Surrogate-model predictions

Q: What does ML-predicted r2SCAN+rVV10 give for fcc Co (111) on top of rhombohedral SrNiF6 (11-20) (remark: this method failed a lab check: work of separation)?
A: The work of separation is 2.11 J/m².

Task: estimate the ML-predicted r2SCAN+rVV10 result for Hf (0001) deposited on BaO-terminated BaSnO3 (001) (cubic perovskite type) (remark: this method failed a lab check: a work of adhesion's change between two substrates).
Answer: work of separation 1.38 J/m²

Q: What does ML-predicted r2SCAN+rVV10 give for trigonal SiTe2 (0001) on top of tetragonal NbPd3 (112)?
A: The work of separation is 1.95 J/m².

Task: estimate the ML-predicted r2SCAN+rVV10 result for tetragonal Nb3Si (100) on top of bcc Na (110).
Answer: work of separation 1.17 J/m²

Task: estimate the ML-predicted r2SCAN+rVV10 result for I4/mcm Hf2Ge(101) on Fd-3m LaRu2(100).
Answer: work of separation 3.51 J/m²

Q: What does ML-predicted r2SCAN+rVV10 give for tetragonal GeO2 (100) on top of cubic CdSe (100)?
A: The work of separation is 0.49 J/m².

Q: What does ML-predicted r2SCAN+rVV10 give for monoclinic MoO2 (10-1) on top of cubic ScPd3 (110)?
A: The work of separation is 1.89 J/m².

Q: What does ML-predicted r2SCAN+rVV10 give for Pm-3m ScPt(111) on F-43m GaAs(111)B (remark: this method failed a lab check: work of separation)?
A: The work of separation is 2.24 J/m².

Q: What does ML-predicted r2SCAN+rVV10 give for rhombohedral NaHoS2 (10-14) on top of orthorhombic RbO (001)?
A: The work of separation is 0.26 J/m².

Task: estimate the ML-predicted r2SCAN+rVV10 result for Zn (0001) deposited on NaTaO3 (120) (orthorhombic perovskite type) (remark: this method failed a lab check: a work of adhesion's change between two substrates).
Answer: work of separation 0.4 J/m²

Q: What does ML-predicted r2SCAN+rVV10 give for orthorhombic CrB (010) on top of tetragonal NbAs (001)?
A: The work of separation is 4.66 J/m².

Q: What does ML-predicted r2SCAN+rVV10 give for Ir (001) deposited on TaB (111) (CrB type) (remark: this method has passed no lab check, and failed one on pairs that react)?
A: The work of separation is 6.19 J/m².